Crystal & Space group & System & Theory & Remark & Result \\
\hline
Ca$_{2}$ScNbBiAu$_{3}$ & Pmmm & - & ML-r2SCAN+rVV10 & - & ε″ (interband, 1 eV) 23.6 \\
TiCrTeSe & P6$_{3}$/mmc & - & ML-r2SCAN+rVV10 & - & R(633 nm) 37.2 % \\
cobalt bismuth rhodium bromide (Co$_{2}$BiRh$_{3}$Br$_{16}$) & C2/m & - & ML-r2SCAN shifted to the HSE06 gap & - & refractive index at 589 nm 2.60 \\
CrP$_{2}$Se$_{7}$ & P$\bar{1}$ & - & ML-r2SCAN+U & - & energy offset of the next same-spin conduction band 0.06 eV \\
potassium chloride (KCl$_{7}$) & Cmcm & - & ML-r2SCAN+rVV10 shifted to the HSE06 gap & - & real part of the refractive index for E ∥ c at 589 nm 2.23 \\
Y$_{2}$(CO$_{2}$)$_{3}$ & C2/m & O self-interstitial & ML-r2SCAN with HSE06 band edges & further charges may be stable & (+/0) donor level below the conduction band 3.66 eV \\
lanthanum silver antimonide (La$_{2}$Ag$_{3}$Sb$_{3}$) & Pmmm & - & ML-r2SCAN meta-GGA & - & lowest volume plasmon energy E$_{p}$ 12.4 eV \\
YCuAl2 & Cmcm & - & ML-r2SCAN meta-GGA & - & Debye temperature 440 K \\